A fitted model's guesses for materials that may not exist (not first-principles results):

When K0.5Na0.5TaO3/Sr0.5Pb0.5HfO3 on BiInO3(001) is calculated with an ML model of a dielectric-dependent hybrid + SOC (remark: this method failed a lab check), the conduction band offset ΔEc (positive if lower in the first layer) is 1.36 eV. When β-Al1.25In0.5Ga0.25O3/β-Al0.25In0.5Ga1.25O3 on β-AlIn0.25Ga0.75O3(−201) is calculated with an ML model of a dielectric-dependent hybrid + SOC (remark: this method failed a lab check), the conduction band offset ΔEc (positive if lower in the first layer) is -0.65 eV. We ran an ML model of a dielectric-dependent hybrid + SOC on PbSnO3/Sr0.5Ca0.5HfO3 grown on BaSn0.25Ti0.75O3(001) (remark: this method failed a lab check) and found that its conduction band offset ΔEc (positive if lower in the first layer) is 2.47 eV. When NaNbO3/LaGaO3 grown on SrTiO3(001) is calculated with an ML model of a dielectric-dependent hybrid + SOC (remark: this method failed a lab check), the conduction band offset ΔEc (positive if lower in the first layer) is 2.35 eV. When SrZr0.25Hf0.75O3/SrHf0.75Sn0.25O3 grown on PbHfO3(001) is calculated with an ML model of a dielectric-dependent hybrid + SOC (remark: this method failed a lab check), the conduction band offset ΔEc (positive if lower in the first layer) is 0.29 eV. When Ba0.5Pb0.5Zr0.5Hf0.5O3/KTa0.75Nb0.25O3 grown on LSAT(001) is calculated with an ML model of a dielectric-dependent hybrid + SOC (remark: this method failed a lab check), the conduction band offset ΔEc (positive if lower in the first layer) is -1.23 eV. We ran an ML model of a dielectric-dependent hybrid + SOC on SrHfO3/PbHf0.25Ti0.75O3 grown on KTaO3(001) (remark: this method failed a lab check) and found that its conduction band offset ΔEc (positive if lower in the first layer) is -2.44 eV. When NaNbO3/PbTiO3 grown on SrTiO3(001) is calculated with an ML model of a dielectric-dependent hybrid + SOC (remark: this method failed a lab check), the conduction band offset ΔEc (positive if lower in the first layer) is 0.19 eV.